{"formula": "YCo9Ge2", "sg": "No. 141", "xc": "ML-r²SCAN", "shear modulus [GPa]": 54}
{"formula": "Hf3BiSi5", "sg": "No. 63", "xc": "ML-PBEsol", "shear modulus [GPa]": 83}
{"formula": "Be3CuBiP10", "sg": "No. 160", "xc": "ML-r²SCAN", "shear modulus [GPa]": 53}
{"formula": "Rb2HfTe3O12", "sg": "R-3m", "xc": "ML-r²SCAN", "shear modulus [GPa]": 84}
{"formula": "LuCo2Pt3Sn2Bi", "sg": "No. 36", "xc": "ML-r²SCAN", "shear modulus [GPa]": 42.9}
{"formula": "YNiSn", "sg": "P422", "xc": "ML-r²SCAN", "shear modulus [GPa]": 48.0}
{"formula": "Ba3Ti2Si2Sn38Os12", "sg": "No. 36", "xc": "ML-r²SCAN", "shear modulus [GPa]": 54}
{"formula": "CdGeTe8Se2", "sg": "Pnnm", "xc": "ML-r²SCAN", "shear modulus [GPa]": 10.2}